Estimates, from a fitted model

For each compound: ML-estimated lattice part of the thermal conductivity [W/(m K)]; ML-estimated shear modulus [GPa]
BaFe2Sb0.2P1.8 = 5.9 53
RbMnAs0.06Sb0.94 = 1.84 14
Co4Ge3LaSb9 = 2.00 59
Nd0.34Dy0.51Fe4Sb12 = 1.10 54
GeSbZr = 7.0 77
Y3SnBiTe7 = 0.68 23
ScB0.99N0.01O3 = 11.8 80
Cu2Se2Sr = 1.55 24
AlAuEr = 4.52 46
cubic GaAs0.19N0.81 (F-43m) = 43.4 90
GaSb0.92P0.08 = 13.9 35
trigonal SbTe (P-3m1) = 0.79 18
HfCoBi = 8.7 71
F-43m TaCoSi = 20.4 140
CrCu2Ge = 2.61 35
BiTe0.5Se0.5 = 0.494 18
Mn6O8Zr = 4.45 56
tetragonal ZrAs1.26Cs0.14Se0.5 (P4/nmm) = 3.36 40
Ag9Eu2In3P10Zn4 = 1.04 33
Ag3P7Si = 1.71 37
Ge0.99Ti0.0194Sn0.0006Te = 1.70 20
AgBTe2 = 1.64 21
cubic Ba0.94Fe3.8Ir0.2Ga12.08 (Im-3) = 2.20 54
CrSb2Sn = 2.48 32